Predictions of a model fitted to DFT.

ML-r²SCAN+rVV10 run on NbVCu₆SiSe₁₀ (space group P4̄m2, no. 115), (100) surface finished: ionization potential (IP) = 4.7 eV